Surrogate-model predictions

We ran ML-r2SCAN+rVV10 on cubic PbTiO₃(100) grown on SnSe₂(0001) and found that its W_sep is 0.45 J m-2.

When NiAl(110) grown on Rh₂S₃(100) is calculated with ML-r2SCAN+rVV10 (remark: this method failed a lab check: work of separation), the W_sep is 2.06 J m-2.